Surrogate-model predictions

With ML-estimated HSE06, we obtain for the Sn_Zn-Sn_Zn pair in InGaZnO4 (P2/m) (an ordered alloy) a binding energy of the +2 complex of -0.1 eV.
Calculations on a nearest-neighbor pair of hafnium in place of one zirconium atom and barium at a zirconium site in monoclinic ZrO2 with ML-estimated HSE06 (remark: shallow levels aren't counted) yield a ε(+2/+1) − E_V of 0.28 eV.
With ML-predicted HSE06, we obtain for Y on the Ga sublattice and the Ga vacancy side by side in β-Ga2O3 (remark: shallow levels aren't counted) a ε(+1/0) referenced to the valence band edge of 1.16 eV.
Calculations on a single Y atom replacing Al as a nearest neighbour of one Ni atom in place of a host Al atom in α-Al2O3 with ML-predicted HSE06 yield a binding energy (positive if they attract) (Ni_Al(-2) + Y_Al(0) → Ni_Al–Y_Al(-2)) of 0.33 eV.
With estimated HSE06, we obtain for a complex of Be at a Hf site and S replacing an O atom in monoclinic HfO2 a binding energy, neutral complex from neutral partners of 4.46 eV.
Calculations on Te_int(0) in C (diamond-cubic) with ML-predicted HSE06 yield a migration barrier of 5.89 eV.
Calculations on Mn_i^0 in HfZrO4 (ordered ferroelectric) with ML-r2SCAN yield a kinetic barrier to long-range diffusion of 1.8 eV.
With ML-estimated HSE06, we obtain for the F monovacancy paired with substitutional N on the F site at nearest-neighbour distance in fluorite CaF2 a binding energy for E_F pinned at mid-gap of 1.15 eV.
Calculations on Sc in place of one Ga atom next to Y substituting for Ga in wurtzite GaN (P63mc) with ML-predicted HSE06 yield a stabilization energy of the pair in Sc_Ga(0) + Y_Ga(0) → Sc_Ga–Y_Ga(0) of 0 eV.
With ML-predicted HSE06, we obtain for a Hf_B substitution paired with a H interstitial in bulk hexagonal BN (remark: shallow levels aren't counted) a transition level above valence band (+2/0) of 1.68 eV.
Calculations on the first-neighbour pair formed by Cd substituting for Al and the Ga-on-Al substitution in 2H-AlN with estimated HSE06 (remark: shallow levels aren't counted) yield an energy of the +1/0 transition above the valence band top of 0.21 eV.
With estimated HSE06, we obtain for I on O's site next to In on Cu's site in Cu2O (Pn-3m) a binding energy in the neutral charge state of 0.52 eV.
With estimated HSE06, we obtain for the nearest-neighbour configuration of one As atom in place of a host S atom and the Zn vacancy in zinc-blende ZnS a pair binding energy at total charge -2 of 0.59 eV.
With surrogate HSE06, we obtain for a complex of N at a Te site and a P_Te substitution in zinc-blende CdTe (F-43m) a binding energy (Fermi level at the valence band's top) of 0.6 eV.
With ML-predicted HSE06, we obtain for a single Cu interstitial and the B-on-Si substitution side by side in α-quartz SiO2 a binding energy (positive if they attract) (between neutral defects) of 6.24 eV.
Calculations on substitutional Ba on the In site next to Mg at a site normally held by In in zinc-blende InP with ML-estimated HSE06 yield a binding energy for all-neutral constituents of 0.73 eV.
Calculations on a vacancy of Si next to interstitial Cr in c-Si with ML-predicted HSE06 yield a binding energy with the Fermi level at the valence band's top of 1.76 eV.
With surrogate HSE06, we obtain for the nearest-neighbour pair of a vacancy left by a missing Sn atom and Mg occupying one Sn site in rutile SnO2 (remark: shallow levels aren't counted) a location of ε(0/-1) above the valence band edge of 1.48 eV.
Calculations on F at an O site next to Lu at a Be site in wurtzite BeO with ML-HSE06 (remark: shallow levels aren't counted) yield a -2/-3 level relative to the VBM of 9.36 eV.
Calculations on an Al atom occupying a Zn site paired with a Fe_Zn substitution in wurtzite ZnO with ML-predicted HSE06 yield a binding energy of the neutral pair of 0.04 eV.
Calculations on Zn at a Ge site paired with a Cu_i interstitial in rutile GeO2 with ML-HSE06 (remark: shallow levels aren't counted) yield a 0/-1 level, VBM-referenced of 2.79 eV.
Calculations on the In-on-C substitution adjacent to a single N atom replacing Si in 4H-SiC with estimated HSE06 (remark: shallow levels aren't counted) yield a position of the 0/-1 level above the VBM of 2.64 eV.
Calculations on the K_Sn-Nb_Sn pair in romarchite (SnO) with surrogate HSE06 yield a stabilization energy of the pair in K_Sn(-1) + Nb_Sn(+1) → K_Sn–Nb_Sn(0) of 0.29 eV.
Calculations on C substituting for Ge paired with a Co interstitial in diamond-cubic Ge (Fd-3m) with surrogate HSE06 yield a binding energy associated with C_Ge(0) + Co_i(+1) → C_Ge–Co_i(+1) of -0.01 eV.